Machine-learning estimates, not calculations

- C2/m BiSe2(100) on Pm-3m BaSnO3(110): ML-predicted r2SCAN+rVV10 separation work 1.26 J m-2
- HfB2(10-11)/SrCaGe(001) interface: ML-predicted r2SCAN+rVV10 (remark: this method failed a lab check: work of separation) separation work 1.69 J m-2
- Pt2Si(101)/Pt(111) interface: ML-predicted r2SCAN+rVV10 separation work 3.15 J m-2
- Fm-3m Co2MnGe(110) on I41/amd Sn(100): ML-predicted r2SCAN+rVV10 separation work 2.26 J m-2
- Cu(100)/MgSiAs2(001) interface: ML-predicted r2SCAN+rVV10 (remark: this method failed a lab check: work of separation) separation work 2.07 J m-2
- TaAs(001)/Nb3S4(11-20) interface: ML-predicted r2SCAN+rVV10 separation work 2.79 J m-2
- P63/mmc InGaO3(0001) on R-3 CaPdF6(01-12): ML-predicted r2SCAN+rVV10 separation work 0.84 J m-2
- Cu2O(110)/Rb2Te(111) interface: ML-predicted r2SCAN+rVV10 separation work 1.06 J m-2
- cubic TaN(100)/Nb2GaC(0001) interface: ML-predicted r2SCAN+rVV10 separation work 3.87 J m-2
- Pd7Se4(010)/NiGe(001) interface: ML-predicted r2SCAN+rVV10 separation work 2.54 J m-2
- LaCu2(10-11)/TaGe2(10-11) interface: ML-predicted r2SCAN+rVV10 separation work 2.42 J m-2
- PtS(100)/ZnGeP2(101) interface: ML-predicted r2SCAN+rVV10 separation work 1.47 J m-2
- ScSb(100)/InTe(100) interface: ML-predicted r2SCAN+rVV10 separation work 0.56 J m-2
- Sr(111) in contact with ZnWO4(010) (wolframite type): ML-predicted r2SCAN+rVV10 (remark: this method failed a lab check: a work of adhesion's change between two substrates) ideal work of separation (W_sep) 1.63 J m-2
- Pt2Si(101)/Ru2Si(001) interface: ML-predicted r2SCAN+rVV10 separation work 3.01 J m-2
- W5Si3(110)/V3Sn(110) interface: ML-predicted r2SCAN+rVV10 separation work 5.78 J m-2
- HfSe3(10-1)/BaAgSb(10-10) interface: ML-predicted r2SCAN+rVV10 separation work 0.93 J m-2
- Zr3Te(100)/LiBr(110) interface: ML-predicted r2SCAN+rVV10 (remark: this method failed a lab check: work of separation) separation work 0.76 J m-2
- Zr3GeO8(001)/K2PtCl6(111) interface: ML-predicted r2SCAN+rVV10 separation work 0.33 J m-2
- I4/mmm SnF4(001) on Fd-3m ZnCr2O4(100): ML-predicted r2SCAN+rVV10 separation work 1.62 J m-2
- YCu5(0001)/ZrS(001) interface: ML-predicted r2SCAN+rVV10 separation work 1.58 J m-2
- TiN(100)/Ca3SnO(100) interface: ML-predicted r2SCAN+rVV10 (remark: this method failed a lab check: work of separation) separation work 0.74 J m-2
- P6222 NbSi2(10-10) on F-43m ZnS(110): ML-predicted r2SCAN+rVV10 (remark: this method failed a lab check: work of separation) separation work 1.32 J m-2
- SrP(10-10)/orthorhombic SrZrO3(001) interface: ML-predicted r2SCAN+rVV10 separation work 1.42 J m-2